Task: estimate the ML-r2SCAN result for Pr₃SiN₃Se₂ (#148).
Answer: valence-band hole effective mass 2.08 m_0

Q: What does ML-RPBE give for the (0001) surface of LiCu2Sn (P63/mmc)?
A: The RPBE-calculated carbon adsorption energy ΔE_C* is 3.86 eV.

Task: estimate the ML-r2SCAN result for amorphous Ca–Sn–Se (28 at.% Ca, 15 at.% Sn and 57 at.% Se) (remark: a learned potential made the glass).
Answer: static dielectric constant 17.7

Task: estimate the ML-r2SCAN result for amorphous Si43Al41Sr16 oxide (remark: a learned potential made the glass).
Answer: predicted band gap including tail states 4.39 eV

Q: What does ML-HSE06 + SOC give for the junction between ZnTe₀.₄₃₇₅Se₀.₅₆₂₅ and AlAs, pseudomorphic on Sn(001) (remark: this method failed a lab check)?
A: The conduction band offset of the second layer with respect to the first layer is -0.12 eV.

Q: What does an ML model of an optimally tuned hybrid with spin-orbit coupling give for YScSe3 (R-3)?
A: The predicted band gap is 2.62 eV.

Q: What does ML-r²SCAN+rVV10 give for AgMg(110) on MoO2(100) (tugarinovite structure) (remark: this method failed a lab check)?
A: The work of separation is 1.64 J m-2.

Task: estimate the ML-r²SCAN+D3 result for amorphous As–Sb–Se (40 at.% As, 14 at.% Sb and 46 at.% Se) (remark: a learned potential made the glass).
Answer: predicted electronic band gap ignoring tail states 1.51 eV